Estimated by a model fitted to DFT

ML-HSE06 gives the Si_N-F_i pair in alpha-GaN a reaction energy gain for Si_N(0) + F_i(-1) → Si_N–F_i(-1) of 0.77 eV.